Estimated by a model fitted to DFT

a film of hexagonal Co(101̄1) on MgTa₂O₆(100) was studied in ML-r2SCAN+rVV10 (remark: this method failed a lab check: work of separation), where its work of separation (WoS) equals 1.3 J/m^2. a film of Sr₃BiN(110) on NiSi₃P₄(102) was studied in ML-r2SCAN+rVV10, where its work of separation (WoS) equals 1.2 J/m^2. Within ML-r2SCAN+rVV10, a film of Os(101̄1) on PbO(100) (remark: this method failed a lab check: work of separation) is found to have a work of separation (WoS) of 1.1 J/m^2. Within ML-r2SCAN+rVV10, a film of Dy(101̄1) on VN(100) is found to have a work of separation (WoS) of 2.9 J/m^2. Pm-3m Ni3Si(111) on R-3m KErTe2(10-14) was studied in ML-r2SCAN+rVV10 (remark: this method failed a lab check: work of separation), where its work of separation (WoS) equals 1.4 J/m^2. Within ML-r2SCAN+rVV10, a film of Cu₃Au(100) on KMgH₃(100) (remark: this method failed a lab check: work of separation) is found to have a work of separation (WoS) of 0.7 J/m^2. Within ML-r2SCAN+rVV10, a film of Pd(100) on Cs₂O(101̄4) (remark: this method failed a lab check: work of separation) is found to have a work of separation (WoS) of 1.1 J/m^2. Within ML-r2SCAN+rVV10, the interface between RuAl(110) and BN(0001) (layered boron nitride type) (remark: this method failed its lab check) is found to have an interfacial cleavage energy of 0.7 J/m^2. Within ML-r2SCAN+rVV10, a film of Pb₂ZrTiO₆(100) [perovskite (110)] on CaS(100) is found to have a work of separation (WoS) of 1 J/m^2. a film of ZnO(0001)B on BAs(111)A was studied in ML-r2SCAN+rVV10, where its work of separation (WoS) equals 3.4 J/m^2. Within ML-r2SCAN+rVV10, a film of Rh(111) on CaZn₂P₂(0001) (remark: this method failed a lab check: work of separation) is found to have a work of separation (WoS) of 2.5 J/m^2. the interface between La(001) and C-terminated ζ-Fe2N-type W₂C(110) was studied in ML-r2SCAN+rVV10 (remark: this method has passed no lab check, and failed one on pairs that react), where its interfacial cleavage energy equals 3.2 J/m^2. Within ML-r2SCAN+rVV10, a film of AlN(112̄0) on SrCaSi(001) is found to have a work of separation (WoS) of 1.1 J/m^2. Within ML-r2SCAN+rVV10, a film of FeP₂(101) on BaO(100) is found to have a work of separation (WoS) of 1.1 J/m^2. a film of IrO₂(110) on NbIr₃(100) was studied in ML-r2SCAN+rVV10, where its work of separation (WoS) equals 4 J/m^2. Within ML-r2SCAN+rVV10, P63/mmc Zr2InN(10-10) on P-3m1 ZrS2(0001) (remark: this method failed a lab check: work of separation) is found to have a work of separation (WoS) of 1.3 J/m^2. Within ML-r2SCAN+rVV10, a film of SiTe₂(0001) on ZnCN₂(110) (remark: this method failed a lab check: work of separation) is found to have a work of separation (WoS) of 0.3 J/m^2. P21/c MoO2(100) on I4/mmm Pt2Si(101) was studied in ML-r2SCAN+rVV10, where its work of separation (WoS) equals 1.1 J/m^2. a film of LiPd(101̄0) on Na(110) was studied in ML-r2SCAN+rVV10, where its work of separation (WoS) equals 1.5 J/m^2. Within ML-r2SCAN+rVV10, a film of WC(101̄1) on monoclinic MoO₂(101̄) is found to have a work of separation (WoS) of 2.7 J/m^2. Within ML-r2SCAN+rVV10, a film of VN(100) on NbFeSb(110) (remark: this method failed a lab check: work of separation) is found to have a work of separation (WoS) of 2.1 J/m^2. Within ML-r2SCAN+rVV10, a film of Cr₂AlC(0001) on K₃As(101̄0) (remark: this method failed a lab check: work of separation) is found to have a work of separation (WoS) of 0.9 J/m^2. Within ML-r2SCAN+rVV10, a film of CuAu₃(111) on Ag(110) is found to have a work of separation (WoS) of 2.2 J/m^2. a film of V(110) on Bi₂O₃(010) was studied in ML-r2SCAN+rVV10 (remark: this method failed a lab check: work of separation), where its work of separation (WoS) equals 2 J/m^2. Within ML-r2SCAN+rVV10, the interface between Al₃Sc(111) and monazite-type LaPO₄(001) (remark: this method failed a lab check: a work of adhesion's change between two substrates) is found to have an interfacial cleavage energy of 0.8 J/m^2. a film of Ta₃B₂(100) on Ti(101̄1) was studied in ML-r2SCAN+rVV10, where its work of separation (WoS) equals 4.7 J/m^2. a film of TaAs₂(201̄) on Cr₃C(001) was studied in ML-r2SCAN+rVV10, where its work of separation (WoS) equals 4.1 J/m^2. Within ML-r2SCAN+rVV10, Im-3m Na(110) on F-43m BeS(110) (remark: this method failed a lab check: work of separation) is found to have a work of separation (WoS) of 0.4 J/m^2. a film of hexagonal La(0001) on IrGe₄(101̄1) was studied in ML-r2SCAN+rVV10, where its work of separation (WoS) equals 2.9 J/m^2. Within ML-r2SCAN+rVV10, a film of PtIn₂(111) on CuAu(110) is found to have a work of separation (WoS) of 2 J/m^2. Within ML-r2SCAN+rVV10, Pnma FeB(001) on Immm CsO(010) (remark: this method failed a lab check: work of separation) is found to have a work of separation (WoS) of 0.5 J/m^2. Within ML-r2SCAN+rVV10, a film of Ir₂P(100) on PrMg(111) is found to have a work of separation (WoS) of 4.3 J/m^2.